ML-DFT-PBEsol gives the Ba₂Ag (101) surface in I4₁/amd, #141 a surface energy of 0.40 J m⁻².

ML-DFT-r2SCAN gives La₂RuGe in P2₁/m, #11 an electron-phonon resistivity at 300 K of 135 uOhm cm.

ML-r2SCAN+rVV10 gives a trigonal SrMg₂Bi₂(0001)/C49 ZrSi₂(021) stack (remark: this method failed a lab check) a W_sep of 1.07 J m⁻².

ML-r2SCAN+rVV10 with HSE06 band edges gives the hexagonal WC(101̄0)/enargite-type Cu₃PSe₄(010) interface (remark: this method failed a lab check) a barrier height Φ_Bn of 0.54 eV.

ML-DFT-r2SCAN gives Ac₂InAlO₆ in R3̄, #148 a low-frequency dielectric constant of 27.1.

ML-r2SCAN+rVV10 predicts that the SbS₂ bilayer (remark: this method failed a lab check) has a work of separation W_sep of 0.318 J m⁻².

ML-DFT-r2SCAN gives the dilute limit of Mn doping in gallium in I4/mmm, #139 a heat of solution with respect to the pure elemental solute of -0.15 eV.

ML-r2SCAN+U gives BeTi₂O₄ in P2₁/c, #14 a bulk modulus B_0 of 199 GPa.